Surrogate-model predictions

{"compound": "orthorhombic RuB2 (100)/face-centered cubic Al (100) interface", "method": "surrogate r2SCAN+rVV10", "work of separation per unit area [J/m2]": 2.78}
{"compound": "MgCu2-type ScNi2 (111)/cubic BeS (110) interface", "method": "surrogate r2SCAN+rVV10", "remark": "this method failed a lab check: work of separation", "work of separation per unit area [J/m2]": 1.43}
{"compound": "W2C (101)/Sn (100) interface", "method": "surrogate r2SCAN+rVV10", "remark": "this method has passed no lab check, and failed one on pairs that react", "interface separation energy [J/m2]": 2.47}
{"compound": "tetragonal NbPd3 (101)/tetragonal LaCuOSe (100) interface", "method": "surrogate r2SCAN+rVV10", "remark": "this method failed a lab check: work of separation", "work of separation per unit area [J/m2]": 2.79}
{"compound": "R32 Ni3Se2(10-11) on I4/mcm W5Si3(100)", "method": "surrogate r2SCAN+rVV10", "work of separation per unit area [J/m2]": 1.94}
{"compound": "cubic HfN (100)/hexagonal Li3As (0001) interface", "method": "surrogate r2SCAN+rVV10", "remark": "this method failed a lab check: work of separation", "work of separation per unit area [J/m2]": 0.92}
{"compound": "cubic Ir (100)/tetragonal ZnF2 (101) interface", "method": "surrogate r2SCAN+rVV10", "remark": "this method failed a lab check: work of separation", "work of separation per unit area [J/m2]": 1.07}
{"compound": "inverse perovskite Ti3InN (100)/cubic YZn (110) interface", "method": "surrogate r2SCAN+rVV10", "work of separation per unit area [J/m2]": 2.59}